Machine-learning estimates, not calculations

## 3C-silicon carbide, nickel interstitial migration, doubly positive
ML-HSE06 results
migration barrier: 2.84 eV

## zincblende gallium arsenide in F-43m, complex formed by fluorine at an interstitial site and a sodium dopant on a gallium site
ML-predicted HSE06 results
remark: shallow levels aren't counted
(-/0) CTL above the VBM: 0.18 eV

## ordered ferroelectric Hf0.5Zr0.5O2, silicon interstitial migration, net charge 0
ML-HSE06 results
migration barrier: 1.25 eV

## alpha-gallium nitride, complex formed by a fluorine dopant on a nitrogen site and a copper dopant on a gallium site
ML-predicted HSE06 results
binding energy of the complex for Fermi level in the middle of the gap (energy released on pairing): 2.66 eV

## HfO2 in Pca21, Zr on Hf's site next to interstitial Co
ML-predicted HSE06 results
remark: shallow levels aren't counted
(+/2+) CTL above the VBM: 2.81 eV

## α-alumina, complex formed by the oxygen self-interstitial and a zinc dopant on an aluminum site
surrogate HSE06 results
binding energy of the complex for Zn_Al^+ + O_i^+ ⇌ (Zn_Al-O_i)^2+ (energy released on pairing): 0.37 eV

## diamond-cubic silicon, diffusion of silicon-site tin via silicon vacancies, singly positive
ML-predicted HSE06 results
migration barrier: 1.7 eV

## monoclinic zirconia, complex formed by iron at an interstitial site and a copper dopant on a zirconium site
ML-predicted HSE06 results
remark: shallow levels aren't counted
(0/+) CTL above the VBM: 1.94 eV

## 2H-molybdenum disulfide, complex formed by a zinc dopant on a molybdenum site and a magnesium dopant on a molybdenum site
estimated HSE06 results
remark: shallow levels aren't counted
(2-/-) CTL above the VBM: 0.64 eV

## h-boron nitride in P6_3/mmc, complex formed by a chlorine dopant on a nitrogen site and a bromine dopant on a nitrogen site
surrogate HSE06 results
binding energy of the complex for Fermi level at the valence band maximum (energy released on pairing): -2.46 eV

## wurtzite zinc oxide, complex formed by a silicon dopant on a zinc site and a bromine dopant on an oxygen site
estimated HSE06 results
binding energy of the complex for Fermi level at the valence band maximum (energy released on pairing): -1.57 eV

## rutile tin dioxide in P4_2/mnm, complex formed by a lithium dopant on a tin site and a gallium dopant on a tin site
estimated HSE06 results
binding energy of the complex for Ga_Sn^- + Li_Sn^0 ⇌ (Ga_Sn-Li_Sn)^- (energy released on pairing): 0.83 eV